# A fitted model's guesses (not first-principles results)

We ran ML-r²SCAN on SrCa4S5 in C2/m and found that its magnetic moment is 0.000 μB per atom. When orthorhombic La3Ga2Ge7 in Cmmm is calculated with ML-r²SCAN, the magnetic moment is 0.000 μB per atom. We ran ML-r2SCAN+U on K2NaSn3Cl9 in P21 and found that its magnetic moment is 0.000 μB per atom. When monoclinic Ca3CuO4 in P2/m is calculated with ML-r²SCAN, the magnetic moment is 0.000 μB per atom. We ran ML-r2SCAN+U on monoclinic Li5WO5 in C2/m and found that its magnetic moment is 0.000 μB per atom. We ran ML-r2SCAN+rVV10 on trigonal CdAl2SiN4 in P-3 and found that its magnetic moment is 0.000 μB per atom. We ran ML-revTPSS on CrIr in P-6m2 and found that its magnetic moment is 0.000 μB per atom. When LiSr8Fe15Mg16 in Cm is calculated with ML-r2SCAN+rVV10, the magnetic moment is 0.609 μB per atom. When hexagonal SrY5Sn4P3 in P-62c is calculated with ML-rev-vdW-DF2, the magnetic moment is 0.000 μB per atom. When monoclinic La2Mn2BeCdCu2Se8 in P2_1/m is calculated with ML-HSE06, the magnetic moment is 0.000 μB per atom. We ran ML-r2SCANh on monoclinic Ac2GaAlO6 in P2_1/m and found that its magnetic moment is 0.000 μB per atom. We ran ML-r2SCAN+rVV10 on NiMoO4 in C2/m and found that its magnetic moment is 0.000 μB per atom.